Within an ML model of a dielectric-dependent hybrid+SOC, Sr₀.₅Ca₀.₅TiO₃/LaInO₃, pseudomorphic on LSAT(001) (remark: this method failed a lab check) is found to have a hole barrier from the first layer into the second of -0.1 eV.

Within ML-r²SCANh, Sc₃TcO₈ (P1̄, triclinic) is found to have an estimated band gap of 2.2 eV.

a Sb gate on a-Al₂O₃, with 2 interfacial O atoms per nm² was studied in ML-r2SCAN (remark: a learned potential made the glass), where its unrelaxed work of separation equals 1.2 J/m².

Within ML-r²SCAN+rVV10, IrBa₆Te₂I₃ (C2/m, monoclinic) is found to have a formation energy of -1.6 eV per atom.